Estimates, from a fitted model

For each compound: ML-estimated lattice constant c [Å]; ML-estimated thermal conductivity [W/m·K]; ML-estimated formation enthalpy [eV/atom]; ML-estimated melting point [K]; ML-estimated microhardness [GPa]
SrFCs0.86Bi1.14S3 (space group P4/nmm, no. 129), 14.9 0.63 -1.64 1100 1.35
BaCO2 (space group R-3c, no. 167), 10.5 2.42 -2.24 1300 2.66
ErGa2Pt5 (space group I4/mmm), 12.2 21.0 -0.83 1700 4.40
Gd0.6Er0.4VO4 (space group I41/amd, no. 141), 6.3 6.8 -3.15 1900 6.1
FeF7Ge3NO6 (space group P63, no. 173), 10.9 2.10 -1.94 700 2.96
YbCu3.14Al8.86 (space group I4/mmm, no. 139), 9.6 46.4 -0.26 1200 6.8
F6Ga3NaO6Se2 (space group P63mc, no. 186), 11.6 1.63 -2.11 930 3.73
TbGeRu3 (space group I4mm, no. 107), 7.7 12.8 -0.43 1900 6.4
Al3Hg5Cl19 (space group I4cm, no. 108), 11.6 0.466 -1.23 440 0.65
Ag1.96S0.92Se0.08 (space group P43212, no. 96), 8.1 0.272 -0.12 1000 0.441
CaCrGeP3O12 (space group R-3, no. 148), 16.1 3.05 -2.56 1400 9.5
Ce3Sn12Ru4 (space group P63/mmc, no. 194), 7.4 2.61 -0.51 1400 3.64
CuLaH4BrO4 (space group P4/n, no. 85), 5.9 2.11 -1.66 910 2.96
TbNi6Si4 (space group P-6m2, no. 187), 5.2 15.7 -0.67 1700 8.8
NaIF6 (space group R-3), 13.1 0.89 -1.87 500 1.32
Ti5.024Si2.504Ge0.354Ga0.118 (space group P63/mcm, no. 193), 5.3 10.7 -0.77 2200 12.9
Ni2Ag2O3 (space group I41/amd, no. 141), 17.8 11.4 -0.79 1400 3.31
Sm2FeNi4O2 (space group I4/mmm), 12.7 7.5 -1.28 1500 5.7
Cs2Ca6Mg2Te6C6O3 (space group P63cm, no. 185), 11.8 1.51 -1.20 1200 3.04